# Properties predicted by machine learning for known or invented materials (not calculations)

ML-HSE06 gives LiBiS2 (space group Pnnm) an optical dielectric constant of 9.

ML-r²SCAN predicts that CsSi5TcPt4 (space group Pmma) has an elastic shear modulus of 37 GPa.